Estimated by a model fitted to DFT

Ag on Hf's site next to Si on O's site in monoclinic HfO2 (space group P21/c) was studied in estimated HSE06 (remark: shallow levels aren't counted), where its -3/-4 transition level relative to the CBM (downward) equals 1.47 eV. Ca in place of one Al atom paired with Mg on the Al site in θ-Al2O3 was studied in estimated HSE06 (remark: shallow levels aren't counted), where its transition level below conduction band (-1/-2) equals 4.87 eV. Within ML-estimated HSE06, the Cl_O-Zr_i complex in monoclinic ZrO2 (remark: shallow levels aren't counted) is found to have a depth of the +2/+1 level below the CBM of 1.01 eV. Within ML-HSE06, the P_Ga-Co_i complex in β-Ga2O3 (remark: shallow levels aren't counted) is found to have a +4/+3 transition level relative to the CBM (downward) of 2.22 eV.